Values estimated by a neural network for materials that may not exist:

At the ML-r²SCAN level, Mn4V2In3Pd intermetallic [Fmm2, #42] shows a K0 of 86 GPa.